Surrogate-model predictions

ML-r2SCAN+rVV10 run on Pnma Pd3B(010) on Pm-3m RuAl(111) finished: work of separation W_sep = 3.93 J/m²
ML-r2SCAN+rVV10 run on cubic MgAu(110)/trigonal BeF2(10-11) (remark: this method failed a lab check: work of separation) finished: work of separation W_sep = 0.68 J/m²